Please note that all values here are machine-learned estimates of the indicated method's results, not actual calculations or measurements. Some random noise has been added.

Estimated r2SCAN predicts the segregation energy (minimum dopant energy over interface sites minus its energy within the semiconductor) for an interface between RhSi (FeSi type) and Si(110) containing one Pd atom in an interstitial position (remark: an idealized interface) to be -1.9 eV.
At the estimated r2SCAN level, the interface segregation energy for the vanadium interstitial placed at the amorphous Nb2O5-on-Si(001) interface (remark: an idealized interface; a learned potential made the glass) is -0.50 eV.
Estimated dopant segregation energy (positive if the dopant prefers the semiconductor interior to every interface site) for the HfRu (relaxed from COD 1538250)/Si(001) interface with the Sn-on-Si substitution (remark: an idealized interface) (estimated r2SCAN): about -0.12 eV.
Estimated minimum segregation energy (interface minus semiconductor interior, at the most favourable site) for P substituting for Si in the interfacial region of Cd/Si(001) (remark: an idealized interface) (estimated r2SCAN): about -0.9 eV.
The estimated r2SCAN data give the segregation energy (final minus initial energy as the dopant leaves the semiconductor interior for the best interface site) for a single N interstitial at the junction of ScGa3 and Si(110) (remark: an idealized interface) as about -2.5 eV.
System: Nb3Ge on Si(111) with interstitial Zr at the interface (remark: an idealized interface); functional: estimated r2SCAN; best-site segregation energy (interface minus semiconductor interior): -3.47 eV.
For substitutional Mg on the Ge site at the interface of Ti (hcp) on Ge(110) (remark: an idealized interface), the estimated r2SCAN minimum segregation energy (interface minus semiconductor interior, at the most favourable site) is about -1.69 eV.
For the S interstitial in the interfacial region of amorphous TiO2/Si(001) (remark: an idealized interface; a learned potential made the glass), the interface segregation energy at the estimated r2SCAN level of theory is -2.3 eV.
The bulk-to-interface transfer energy (dopant energy at the best interface site minus that in the semiconductor) for one Li atom in an interstitial position at the buried interface of Pt-covered Si(001) (remark: an idealized interface), according to estimated r2SCAN, is -1.22 eV.
If you need the segregation energy (dopant energy at the best interface site minus that inside the semiconductor) for a single O interstitial at the boundary between Si(111) and a film of Sc5Si3 (remark: an idealized interface), estimated r2SCAN gives -1.2 eV.
